Estimates, from a fitted model

<!-- CaNiB0.9118Al0.0582N0.94 (P4/nmm) ML-estimated average volume per atom: 12.28 Å³ -->
<!-- Be6CGe3O23Sm6 ML-estimated average volume per atom: 11.50 Å³ -->
<!-- CsEuAs4O12 ML-estimated average volume per atom: 14.64 Å³ -->
<!-- IrAl0.9Si0.1 ML-estimated average volume per atom: 13.14 Å³ -->
<!-- Sc4GeTe3 ML-estimated average volume per atom: 24.7 Å³ -->